Machine-learning estimates, not calculations

- Ca2Ge (100)/CaCd2Sb2 (10-11): ML-estimated r2SCAN+rVV10 work of separation per unit area 1.03 J/m²
- t-HfO2 (101)/LuVO4 (100): ML-estimated r2SCAN+rVV10 work of separation per unit area 1.46 J/m²
- Ru2Si (001)/Bi2SiO5 (110): ML-estimated r2SCAN+rVV10 (remark: this method failed a lab check: work of separation) work of separation per unit area 1.74 J/m²
- tetragonal BaTiO3 (110)/ScPdSb (110): ML-estimated r2SCAN+rVV10 work of separation per unit area 1.6 J/m²
- cubic C (111)/trigonal La2O3 (0001): ML-estimated r2SCAN+rVV10 work of separation per unit area 2.3 J/m²
- Ru (10-11)/Y2C (0001): ML-estimated r2SCAN+rVV10 work of separation per unit area 3.71 J/m²
- YCu5 (0001)/BP (110): ML-estimated r2SCAN+rVV10 (remark: this method failed a lab check: work of separation) work of separation per unit area 2.69 J/m²
- Pm-3m FeNi3(111) on Pm-3m Ni3Si(111): ML-estimated r2SCAN+rVV10 work of separation per unit area 4.99 J/m²
- Fm-3m YSe(100) on Pmmn RuB2(110): ML-estimated r2SCAN+rVV10 work of separation per unit area 1.99 J/m²
- B2O3 (01−11)/Sc (0001) interface: ML-estimated r2SCAN+rVV10 (remark: this method failed a lab check: a work of adhesion's change between two substrates) interface separation energy 1.37 J/m²
- Ti2InN (0001)/SnO2 (100): ML-estimated r2SCAN+rVV10 (remark: this method failed a lab check: work of separation) work of separation per unit area 5.19 J/m²
- HfRu (100)/CoSi (100): ML-estimated r2SCAN+rVV10 work of separation per unit area 4.9 J/m²